At the ML-r2SCAN, from the Fermi surface level, Sc$_2$PdSi$_3$ (Fmmm) shows a directionally averaged Drude plasma energy of 3.21 eV.
At the ML-DFT-r2SCAN level, Al$_9$Ga$_2$SiIr$_8$Pt$_4$ (P4/mmm) shows a Drude plasma frequency of 4.55 eV.
According to ML-DFT-r2SCAN, MnPd$_4$In (P2$_1$/m) has a Drude plasma frequency of 4.35 eV.
At the ML-DFT-r2SCAN level, La$_2$Pt$_3$V$_5$ (Ibam) shows a Drude plasma frequency of 1.65 eV.
At the ML-DFT-r2SCAN level, Au$_2$Zn$_2$Sn (I4/mmm) shows a Drude plasma frequency of 7.43 eV.
At the ML-DFT-r2SCAN level, CaPd$_4$Ge$_6$ (P$\bar{6}$m2) shows a Drude plasma frequency of 4.40 eV.
At the ML-r2SCAN+rVV10 level, MnAlAs$_2$ (P3m1) shows a Drude plasma frequency of 3.07 eV.
According to ML-r2SCAN+rVV10, La6PtAs2Se3 (C2/m) has a Drude plasma frequency of 2.16 eV.
At the ML-DFT-r2SCAN level, Mg$_3$Ir$_7$Ga$_2$ (R$\bar{3}$m) shows a Drude plasma frequency of 2.77 eV.
According to ML-DFT-r2SCAN, Sr$_5$Au$_4$Zn (P4/mmm) has a Drude plasma frequency of 5.22 eV.
According to ML-DFT-r2SCAN, HfMgNiZn (Amm2) has a Drude plasma frequency of 3.80 eV.
At the ML-DFT-r2SCAN level, AgSb$_6$Sn$_2$ (P3m1) shows a Drude plasma frequency of 3.98 eV.
At the ML-DFT-r2SCAN level, RhSr$_2$Zn$_4$ (Cmmm) shows a Drude plasma frequency of 4.01 eV.
According to ML-DFT-r2SCAN, ScCo3B2 (P6/mmm) has a Drude plasma frequency of 3.71 eV.
At the ML-DFT-r2SCAN level, LaY18Cu2Ag10 (R-3c) shows a Drude plasma frequency of 1.68 eV.
At the ML-r2SCAN+rVV10 level, Ti$_2$Hg$_2$Te$_3$PdPb (Pm) shows a Drude plasma frequency of 1.19 eV.
At the ML-r2SCAN, from the Fermi surface level, Dy$_7$Se$_9$ (R$\bar{3}$) shows a directionally averaged Drude plasma energy of 2.82 eV.
According to ML-DFT-r2SCAN, Au3PtAl3Tm (R3) has a Drude plasma frequency of 3.97 eV.
According to ML-DFT-r2SCAN, Ca2Ni3RhGe4 (R-3m) has a Drude plasma frequency of 4.32 eV.
At the ML-DFT-r2SCAN level, FePt$_3$Cu$_2$ (Cmmm) shows a Drude plasma frequency of 5.18 eV.
According to ML-DFT-r2SCAN, Mg$_3$Rh$_{11}$ (Immm) has a Drude plasma frequency of 4.11 eV.
According to ML-DFT-r2SCAN, Ge5P4Cu (P4/mmm) has a Drude plasma frequency of 7.09 eV.
At the ML-DFT-r2SCAN level, Sc$_4$RuCu$_3$ (P4/mmm) shows a Drude plasma frequency of 4.76 eV.
At the ML-DFT-r2SCAN level, NiZn$_8$Al$_2$ (C2/m) shows a Drude plasma frequency of 6.57 eV.